ML estimates for real and hypothetical materials:

Calculations on the indium arsenide–In0.25Al0.75As0.3125Sb0.6875 heterointerface, (001) orientation, at the in-plane lattice constant of GaAs0.25Sb0.75 with ML-HSE06 + SOC yield a predicted band gap of InAs of 0.32 eV.
With ML-HSE06 + SOC, we obtain for the Hg0.5625Cd0.4375S0.625Se0.375–MgSe0.6875Te0.3125 heterointerface, (001) orientation, at the in-plane lattice constant of InP a predicted band gap of Hg0.5625Cd0.4375S0.625Se0.375 of 0.8 eV.
Calculations on the In0.5Ga0.5As–In0.5625Al0.4375As0.9375P0.0625 heterointerface, (001) orientation, at the in-plane lattice constant of InP with ML-HSE06 + SOC yield a predicted band gap of In0.5Ga0.5As of 0.6 eV.
With ML-HSE06 + SOC, we obtain for the MgS0.5625Se0.1875Te0.25–In0.875Al0.125As0.125P0.875 heterointerface, (001) orientation, at the in-plane lattice constant of InP a predicted band gap of MgS0.5625Se0.1875Te0.25 of 3.0 eV.
Calculations on the Zn0.25Cd0.75S–In0.75Al0.0625Ga0.1875As heterointerface, (001) orientation, at the in-plane lattice constant of In0.5Al0.5As with ML-HSE06 + SOC yield a predicted band gap of Zn0.25Cd0.75S of 2.1 eV.
Calculations on the In0.1875Ga0.8125As0.3125Sb0.6875–In0.4375Ga0.5625As0.3125Sb0.6875 heterointerface, (110) orientation, at the in-plane lattice constant of AlSb with ML-HSE06 + SOC yield a predicted band gap of In0.1875Ga0.8125As0.3125Sb0.6875 of 0.20 eV.
With ML-HSE06 + SOC, we obtain for the In0.6875Ga0.3125As–In0.5Al0.125Ga0.375As heterointerface, (001) orientation, at the in-plane lattice constant of In0.375Al0.625As a predicted band gap of In0.6875Ga0.3125As of 0.49 eV.
With ML-HSE06 + SOC, we obtain for the gallium antimonide–Al0.375Ga0.625Sb heterointerface, (001) orientation, at the in-plane lattice constant of InAs a predicted band gap of GaSb of 0.6 eV.